# Neural-network predictions for materials that may not exist (not first-principles results)

Formula	Space group	Theory	Formation energy E_f calculated with spin–orbit coupling (SOC) [eV atom⁻¹]
Ga₈BeMg₃Te₁₆	P4̄	ML-r²SCAN+rVV10	-0.5